| compound | space group | method | cohesive energy [eV/atom] |
|---|---|---|---|
| RaYO3 | I4/m | ML-r2SCAN | 5.77 |
| Zr15HfO32 | #121 | ML-r2SCAN | 7.58 |
| Rb2CN2 | #12 | ML-r2SCAN+rVV10 | 4.36 |
| AgRhGe2 | #44 | ML-r2SCAN | 4.12 |
| AsP | #186 | ML-r2SCAN | 3.08 |
| Mg24V3GeRu3Rh4 | Pmmm | ML-r2SCAN | 3.06 |
| KGeN | #76 | ML-r2SCAN | 3.39 |
| LaYSIn4Si2 | #129 | ML-r2SCAN | 3.99 |
| Ga2Ni2GeSi | #6 | ML-r2SCAN | 4.21 |
| ZnAgGe3Rh | P-1 | ML-r2SCAN | 3.60 |
| Y3Sc3Ga2Sb2Rh4 | #13 | ML-r2SCAN | 5.06 |
| C18H18N4O6 | #1 | ML-r2SCAN+rVV10 | 4.97 |
| Sc2CrTe5 | P-3m1 | ML-r2SCAN+rVV10 | 4.08 |
| Al3In2Sr3 | #63 | ML-r2SCAN | 3.03 |
| Sc2BaF11 | #65 | ML-r2SCAN | 4.73 |
| Rh3SnGa11Mg3 | #191 | ML-r2SCAN | 3.41 |